These calculated values have been blurred a little, so none is exact

Compound  Space group  System  Functional  Remark  Result
diamond-cubic Ge  -  one S atom in place of a host Ge atom in the first coordination shell of a vacancy left by a missing Ge atom  approximate HSE06  -  energy lowering upon pairing, S_Ge(0) + v_Ge(-2) → S_Ge–v_Ge(-2) 1.77 eV
zinc-blende GaAs  F-43m  Te on the As site paired with a missing As atom  approximate HSE06  Te_As–v_As can rearrange into a lower defect; v_As can rearrange into a lower defect  equilibrium binding energy at the valence band's top 0.09 eV
monoclinic HfO2  -  1NN complex of substitutional Y on the Hf site with the Zr_Hf substitutional defect  approximate HSE06  the host may rearrange around Y_Hf(+1)  complex binding energy for total charge +1 -0.1 eV
fluorite CaF2  -  F at an interstitial site immediately neighbouring Na on the Ca sublattice  approximate HSE06  -  defect-pair binding energy for Na_Ca(-1) + F_i(0) → Na_Ca–F_i(-1) 0.37 eV
bulk hexagonal BN  -  Be on the B site next to a H atom at an interstitial site  approximate HSE06  -  binding energy of the pair in charge state -2 -0.97 eV
4H-SiC  P63mc  S_C substitution paired with an O_i interstitial  approximate HSE06  S_C–O_i(+2) is lower with its parts further apart  binding energy when E_F lies at the valence band's top -0.59 eV
hafnon, HfSiO4  -  vacancy of O next to a vacancy of O  approximate HSE06  -  binding energy (positive if they attract) (v_O(0) + v_O(+1) → v_O–v_O(+1)) 1.45 eV
diamond cubic Si  -  Sn on Si's site next to interstitial Fe  approximate HSE06  -  binding energy when E_F lies at mid-gap 0.05 eV
monoclinic Ga2O3  -  Cl on O's site next to Si on Ga's site  approximate HSE06  -  binding energy (Fermi level at the host's own trapped hole's level) -1.47 eV
tetragonal SrTiO3  -  nearest-neighbor pair of a hydrogen atom at an interstitial site and a missing titanium atom  approximate HSE06  sensitive to the host's soft mode; the perfect host can distort, which the reference lacks; the host may rearrange around v_Ti–H_i(+1); the host may rearrange around v_Ti(0); v_Ti can rearrange into a lower defect  binding energy (positive if they attract) (v_Ti(0) + H_i(+1) → v_Ti–H_i(+1)) 0.6 eV
cubic Y2O3  Ia-3  one Al atom in place of a host Y atom and a single O interstitial on neighbouring sites  approximate HSE06  -  binding energy (attraction positive) for Al_Y(+1) + O_i(+1) → Al_Y–O_i(+2) 1.34 eV
zinc-blende GaSb  -  Te on Sb's site next to a vacancy of Sb  approximate HSE06  Te_Sb–v_Sb(0) can rearrange into a lower defect; the host may rearrange around Te_Sb–v_Sb(0); Te_Sb–v_Sb can rearrange into a lower defect; v_Sb can rearrange into a lower defect  Fermi-level-dependent binding energy at mid-gap 0.71 eV
bixbyite In2O3  -  interstitial O directly beside Sn substituting for In  approximate HSE06  -  binding energy (positive if they attract) (Sn_In(+1) + O_i(-2) → Sn_In–O_i(-1)) 1.24 eV
zinc-blende GaP  -  N at a site normally held by P and the Si_Ga substitutional defect side by side  approximate HSE06  -  neutral binding energy 0.1 eV
wurtzite GaN  -  S in place of one N atom next to a Ga vacancy  approximate HSE06  S_N–v_Ga can rearrange into a lower defect  binding energy at E_F = the conduction band's bottom 2.79 eV
argutite (GeO2)  -  As_Ge-H_i pair  approximate HSE06  -  stabilization energy of the pair in As_Ge(-1) + H_i(+1) → As_Ge–H_i(0) 0.45 eV
monoclinic ZrO2  P21/c  carbon replacing an oxygen atom next to a hydrogen interstitial  approximate HSE06  -  stabilization energy of the pair in C_O(+2) + H_i(+1) → C_O–H_i(+3) 0.87 eV
α-quartz SiO2  P3221  Ge_Si-N_O pair  approximate HSE06  -  fixed-charge binding energy (q = 0) 0.32 eV
alpha-Al2O3  -  N at an O site next to a missing Al atom  approximate HSE06  N_O–v_Al can rearrange into a lower defect; v_Al can rearrange into a lower defect  binding energy associated with N_O(0) + v_Al(-3) → N_O–v_Al(-3) -0.21 eV
bulk 2H-WSe2  -  H interstitial as a nearest neighbour of the O-on-Se substitution  approximate HSE06  -  defect-pair binding energy for O_Se(0) + H_i(+1) → O_Se–H_i(+1) 0.43 eV
zinc-blende InP  -  nearest-neighbor pair of Be at an In site and Be replacing an In atom  approximate HSE06  -  binding energy (Fermi level at mid-gap) -0.39 eV
wurtzite AlN  -  Ti on Al's site next to Y on Al's site  approximate HSE06  -  complex binding energy with E_F at mid-gap 0.3 eV
HfZrO4  Pc  Al_Hf-Ti_Hf pair, an ordered alloy  approximate HSE06  Al_Hf–Ti_Hf can rearrange into a lower defect  binding energy (positive if they attract) (Al_Hf(-1) + Ti_Hf(0) → Al_Hf–Ti_Hf(-1)) -0.03 eV
rhombohedral LaAlO3  R-3c  O monovacancy next to a single Sr atom replacing La  approximate HSE06  -  binding energy (positive if they attract) (Sr_La(-1) + v_O(+1) → Sr_La–v_O(0)) 0.3 eV
zinc-blende ZnSe  F-43m  Al_Zn-V_Se complex  approximate HSE06  -  binding energy (attraction positive) for Al_Zn(+1) + v_Se(0) → Al_Zn–v_Se(+1) -0.13 eV
diamond (C)  -  complex of oxygen on the carbon site and sulfur replacing a carbon atom  approximate HSE06  O_C–S_C(-2) has rearranged away from the named sites  binding energy evaluated at the conduction band's bottom 5.4 eV
MgO  Fm-3m  Ti substituting for Mg beside F in place of one O atom  approximate HSE06  -  complex binding energy, F_O(+1) + Ti_Mg(+1) → F_O–Ti_Mg(+2) -0.61 eV
beta-Si3N4  P63/m  Hf replacing a Si atom paired with an extra, interstitial O atom  approximate HSE06  -  energy lowering upon pairing, Hf_Si(0) + O_i(0) → Hf_Si–O_i(0) 1.33 eV
B4 ZnO  -  complex of a vacancy on the zinc site and a vacant zinc site  approximate HSE06  the host may rearrange around v_Zn–v_Zn(-1)  charge-conserving binding energy for v_Zn(-1) + v_Zn(0) → v_Zn–v_Zn(-1) 0.97 eV
anatase TiO2  I41/amd  single Mg atom replacing Ti adjacent to H at an interstitial site  approximate HSE06  -  binding energy (positive if they attract) (Fermi level at mid-gap) 0.15 eV
sinoite (Si2N2O)  -  O atom occupying a N site paired with a missing Si atom  approximate HSE06  O_N–v_Si can rearrange into a lower defect; the host may rearrange around v_Si(-2); v_Si can rearrange into a lower defect  pair binding energy for a Fermi level at mid-gap 3.83 eV